{"compound": "tetragonal Li2PbSiO4", "space_group": "I-42m, No. 121", "system": "(100)-oriented surface", "method": "ML-r²SCAN", "surface energy per unit area [J/m^2]": 0.8}
{"compound": "monoclinic Nb2RhTe6", "space_group": "C2/m, No. 12", "system": "(111)-oriented surface", "method": "ML-r²SCAN+rVV10", "surface energy per unit area [J/m^2]": 0.3}
{"compound": "trigonal TaTi3Al2H2", "space_group": "P3m1, No. 156", "system": "(10-10)-oriented surface", "method": "ML-r²SCAN", "surface energy per unit area [J/m^2]": 1.8}
{"compound": "ScIrBi", "space_group": "F-43m", "system": "(210) surface", "method": "ML-r²SCAN+rVV10", "surface energy per unit area [J/m^2]": 1.4}
{"compound": "tetragonal Be4Se3S", "space_group": "P-4m2, No. 115", "system": "(114)-oriented surface", "method": "ML-r²SCAN+rVV10", "surface energy per unit area [J/m^2]": 0.8}
{"compound": "NaY4N3", "space_group": "P63/mmc", "system": "(10-12) surface", "method": "ML-r²SCAN", "surface energy per unit area [J/m^2]": 1.1}
{"compound": "Zr3Mn", "space_group": "Immm", "system": "(010) surface", "method": "ML-r²SCAN", "surface energy per unit area [J/m^2]": 1.7}
{"compound": "Mg3N2", "space_group": "Ia-3", "system": "(110) surface", "method": "ML-r²SCAN", "surface energy per unit area [J/m^2]": 1.5}
{"compound": "trigonal GdLu2Al3Pd2Au2", "space_group": "P31m, No. 157", "system": "(11-22)-oriented surface", "method": "ML-r²SCAN", "surface energy per unit area [J/m^2]": 1.4}
{"compound": "cubic Li3Fe", "space_group": "Fm-3m, No. 225", "system": "(100)-oriented surface", "method": "ML-r²SCAN", "surface energy per unit area [J/m^2]": 0.6}
{"compound": "trigonal Cr6B2N", "space_group": "P-31m, No. 162", "system": "(0001)-oriented surface", "method": "ML-r²SCAN", "surface energy per unit area [J/m^2]": 2.7}
{"compound": "hexagonal Zr4SiN3", "space_group": "P63/mmc, No. 194", "system": "(20-23)-oriented surface", "method": "ML-r²SCAN", "surface energy per unit area [J/m^2]": 1.9}
{"compound": "monoclinic RaHf(PO4)2", "space_group": "C2/m, No. 12", "system": "(10-1)-oriented surface", "method": "ML-r²SCAN", "surface energy per unit area [J/m^2]": 0.7}
{"compound": "MgZnGa4", "space_group": "Pmmn", "system": "(010) surface", "method": "ML-r²SCAN+rVV10", "surface energy per unit area [J/m^2]": 0.8}
{"compound": "orthorhombic Si2MoO6", "space_group": "C222, No. 21", "system": "(011)-oriented surface", "method": "ML-r²SCAN", "surface energy per unit area [J/m^2]": 1.2}
{"compound": "orthorhombic MgGaCrO4", "space_group": "Imma, No. 74", "system": "(211)-oriented surface", "method": "ML-r²SCAN", "surface energy per unit area [J/m^2]": 1.8}